Compound	Space group	Theory	Shear modulus [GPa]
SrCaHf5Ti5P12	P-3m1	ML-DFT (r2SCAN)	73
Zr2W4Ti3C3	C2/c	ML-DFT (r2SCAN)	108
Fe3ZnBe	C2/m	ML-DFT (r2SCAN)	66
Ag2HgI3Br	Cm	ML-r²SCAN+rVV10	5
Ca3AsN	R-3m	ML-r²SCAN+rVV10	41
Pb4Cd2SbAsO13	I4_1/a	ML-DFT (r2SCAN)	47
YHfSi2O7	C2	ML-r²SCAN+U	67
Li8H8CsN3O3	P-1	ML-r²SCAN+rVV10	13
Li2BaGe	Pmmn	ML-DFT (r2SCAN)	16
MoYTaO6	P4_2nm	ML-DFT (r2SCAN)	85
EuHf(PO4)2	C2/m	ML-r²SCAN+U	38
La5Cu2Ag	I4/mcm	ML-DFT (r2SCAN)	10
Ag23CdTcSb7O32	C2	ML-DFT (r2SCAN)	20
Hf8Si3Rh27Pb	P4/mmm	ML-DFT (r2SCAN)	117
Sc2Nb5Al6V2O6	P4_2/mmc	ML-r²SCAN+U	106
Al5Ga10Cu2IrRh12	P4/mmm	ML-DFT (r2SCAN)	82
Zr6Fe9Si5Tc	C2/m	ML-DFT (PBEsol)	103
Sm3AgN	Imma	ML-DFT (r2SCAN)	37
CuAl3	I4/mmm	ML-DFT (r2SCAN)	44
La3SbTe3	R3c	ML-DFT (r2SCAN)	29
Ca2Pd6GeB	R-3m	ML-DFT (r2SCAN)	34
EuBe8Ga2P4	Immm	ML-DFT (r2SCAN)	57
Bi3FeO	Fm-3m	ML-DFT (r2SCAN)	15
La2Pt3As	Fmmm	ML-DFT (r2SCAN)	30